Machine-learning estimates, not calculations

formula	theory	separation work [J/m2]
TaN(10-10) [P-6m2] on SrTl(111)	ML-r2SCAN+rVV10	1.42
I41/amd Sn(100) on Fm-3m Al(100)	ML-r2SCAN+rVV10	1.27
CoGa(110) on YP(100)	ML-r2SCAN+rVV10	1.69
Fddd TiSi2(111) on P6/mmm YCo5(10-10)	ML-r2SCAN+rVV10	3.94